Properties predicted by machine learning for possibly hypothetical materials (not calculations).

ML-r2SCAN run on InGaMoO6 in No. 149 finished: largest longitudinal e = 0.90 C/m²
ML-r2SCAN run on CeV2As2 in No. 129 finished: log moment slope with log volume = 2.82
ML-r2SCAN shifted to the HSE06 gap run on Gd2Ti3SeI12O38 in No. 164 finished: refractive index at 589 nm = 2.11
ML-r2SCAN run on AlTa3N6 in No. 216 finished: estimated least direct gap = 1.11 eV
ML-r2SCAN run on GaGeAs2 in No. 8 finished: widest phonon gap = 8 cm-1
ML-r2SCAN run on Cs3YBiSb in No. 57 finished: r2SCAN gap without the coupling = 1.06 eV
ML-r2SCAN run on La7Ge8PtRh4 in No. 127 finished: elastic constant (C44) = 39.8 GPa
ML-r2SCAN run on BaAu2Al in No. 166 finished: interband ε2 (1.25 eV) = 16.8
ML-r2SCAN run on V5C4Se in Immm finished: elastic constant (C11) = 459 GPa
ML-r2SCAN+rVV10 run on La2SbTe in Pmmn finished: net moment = 0.000 μB/atom
ML-r2SCAN+rVV10 run on InAsSe3 in No. 62, 300 K finished: tunnelling percent of conductivity = 16.1
ML-HSE06 run on TiGeTe6 in C2/m, As on Te's site (remark: further charges may be stable) finished: transition level below conduction band (0/-1) = 0.53 eV